Machine-learning estimates, not calculations

One In atom in place of a host C atom in the first coordination shell of Co on the C sublattice in diamond (C) was studied in ML-HSE06, where its binding energy (positive if they attract) (between neutral defects) equals 3.49 eV. Within ML-HSE06, boron on the silicon site next to sodium in place of one silicon atom in β-Si3N4 in P63/m is found to have a binding energy (positive if they attract) (B_Si(-1) + Na_Si(-2) → B_Si–Na_Si(-3)) of -0.19 eV. The Mn_Si-Y_Zr complex in zircon, ZrSiO4 was studied in ML-predicted HSE06, where its complex binding energy with E_F at the valence band's top equals 0.66 eV. The B_Zn-Zn_i pair in wurtzite ZnO in P63mc was studied in ML-HSE06, where its complex binding energy with E_F at the valence band's top equals -0.15 eV. Within ML-predicted HSE06, Mg substituting for Zr with interstitial C as its nearest neighbour in monoclinic ZrO2 is found to have a E_B (neutral) of 5.09 eV. The Ag_Si substitutional defect as a nearest neighbour of substitutional Nb on the Si site in α-quartz SiO2 in P3221 was studied in estimated HSE06, where its fixed-charge binding energy for Ag_Si(-1) + Nb_Si(+1) → Ag_Si–Nb_Si(0) equals 1.9 eV. Within ML-predicted HSE06, a Cu atom at an interstitial site paired with an extra, interstitial Ni atom in ferroelectric orthorhombic HfO2 is found to have a binding energy in the neutral charge state of 0.58 eV. Y on the Al sublattice with substitutional Ag on the Al site as its nearest neighbour in θ-Al2O3 was studied in ML-predicted HSE06, where its binding energy (positive if they attract) (Ag_Al(-1) + Y_Al(0) → Ag_Al–Y_Al(-1)) equals 0.22 eV. Within ML-predicted HSE06, N substituting for As next to P in place of one As atom in zinc-blende AlAs in F-43m is found to have a stabilization energy of the pair in N_As(0) + P_As(0) → N_As–P_As(0) of 0 eV. The B_C-In_C pair in 4H-SiC in P63mc was studied in ML-estimated HSE06, where its fixed-charge binding energy (q = +1) equals 1.53 eV. Within surrogate HSE06, a complex of an interstitial K atom and the N interstitial at nearest-neighbour separation in silicon is found to have a binding energy for all-neutral constituents of 1.49 eV. Within estimated HSE06, a Mn_Hf substitution paired with N on the O site in Hf0.5Zr0.5O2 in hafnia's polar orthorhombic form, with Hf and Zr in alternate (001) planes is found to have a binding energy (positive if they attract) (between neutral defects) of 1.03 eV. Within ML-predicted HSE06, the As_La-N_i pair in hexagonal La2O3 in P-3m1 is found to have a binding energy of the complex formed via As_La(+2) + N_i(+3) → As_La–N_i(+5) of 0.61 eV. A Co interstitial beside a Mg atom occupying a Ga site in wurtzite GaN in P63mc was studied in estimated HSE06, where its binding energy (positive if they attract) (Fermi level at the valence band's top) equals 1.53 eV. Within surrogate HSE06, C on Ge's site next to C on Si's site in zinc-blende SiGe (an ordered alloy) is found to have a pair binding energy at total charge 0 of -0.69 eV. A complex of a single Ga atom replacing P and Na at an interstitial site at nearest-neighbour separation in 3C-GaP was studied in ML-predicted HSE06, where its association energy for Ga_P(-1) + Na_i(+1) → Ga_P–Na_i(0) equals 0.62 eV.